All results below come from a machine-learned surrogate that estimates what the named method would give; none is a calculation or measurement. Some random noise has been added.

For reference, the ML-predicted HSE06 stepwise interstitial binding energy for a vacancy with four S on neighbouring lattice sites in Si (Fd-3m) with one Ti atom in an interstitial position attached (remark: all defects neutral) is about 0.7 eV.
Using ML-predicted HSE06, we find that the pair binding strength (energy by which the neutral pair lies below its separate neutral constituents) for a single Ru atom replacing Ge and an extra vanadium atom between lattice sites side by side in germanium is 1.96 eV.
For the Zr_Si substitutional defect next to an interstitial Au atom in silicon, we find the ML-predicted HSE06 binding energy (energy released when two neutral defects form a neutral pair) to be 2.6 eV.
The stepwise interstitial binding energy obtained with ML-predicted HSE06 for the defect in germanium made by adding the C_i defect to the S3V cluster (remark: all defects neutral) is 1.31 eV.
According to ML-predicted HSE06, the binding energy (separated minus paired, all defects neutral) for Pt occupying one Ge site and an extra Ti atom between lattice sites in adjacent positions in the germanium lattice equals 1.8 eV.
The binding energy for Ta occupying one Si site and the Mn_Ge substitutional defect in adjacent positions in the SiGe (F-43m) lattice (remark: all defects neutral), according to ML-predicted HSE06, is 2.5 eV.
Our ML-predicted HSE06 estimate of the attachment energy (one extra neutral interstitial joining a neutral cluster, positive if bound) for a vacancy decorated with three As on adjacent substitutional sites in germanium with Fe at an interstitial site attached is 3.2 eV.
Our ML-predicted HSE06 estimate of the neutral-state binding energy for SiGe containing one Sr atom in place of a host Ge atom and the Co_Si substitutional defect as nearest neighbours is about 1.76 eV.
We consider one Na atom in an interstitial position and the B_Ge substitutional defect side by side in SiGe, for which the ML-predicted HSE06 neutral complex binding energy is 1.0 eV.
